ML-RPBE gives the (001) surface of tetragonal Sr$_2$SbO$_4$ [I4/mmm, No. 139] an adsorption energy of H by RPBE of -0.22 eV.
ML-r2SCAN predicts that triclinic RuAlSi [P-1, No. 2] has a bulk modulus of 185 GPa.
ML-r2SCAN gives tetragonal Ni$_5$B$_3$ [I4/mcm, No. 140] a mean linear thermal expansion at 300 K of 9.8 ppm/K.
ML-TASK predicts that orthorhombic Pr$_3$Mn$_2$Fe$_4$Ge$_6$ [Immm, No. 71] (remark: 4f levels left out) has an estimated band gap of 0.00 eV.
ML-r2SCAN predicts that orthorhombic Sr$_4$C$_2$Bi [Cmcm, No. 63] has a bulk modulus of 35.1 GPa.
ML-r2SCAN+rVV10 with HSE06 band edges predicts that a hexagonal CdS(10-10)/Lu$_2$O$_3$(110) junction has a valence offset (film less substrate) of 0.87 eV.
ML-r2SCAN+rVV10 predicts that 65.3ZnO·24.9MgO·3.6Ga$_2$O$_3$·6.2WO$_3$ glass (remark: a learned potential made the glass) has a density of 5.20 g/cm³.
ML-HSE06+SOC predicts that the junction between AlGaAs (31.25% Al) and In$_{0.25}$Al$_{0.5625}$Ga$_{0.1875}$As on GaSb(110) (remark: this method failed a lab check) has an electron barrier from the first layer into the second of 0.23 eV.
ML-HSE06 gives Rb3Ce2ThSe6 [C2/m] an estimated band gap of 0.00 eV.
ML-HSEsol gives rhombohedral YGaNHS$_2$ [R-3m, No. 166] an energy of formation of -1.23 eV/atom.
ML-r2SCAN with HSE06 band edges gives a substitutional Br impurity at the O site in monoclinic Ba$_2$ZnSi$_2$O$_7$ [C2/c, No. 15] (in the growth that favours it most) (remark: further charges may be stable) a formation energy with Fermi level in mid gap of 2.04 eV.
ML-r2SCAN+rVV10 predicts that Sn(100) grown on ZnGa$_2$O$_4$(100) (remark: this method failed a lab check) has a work of separation of 1.25 J/m².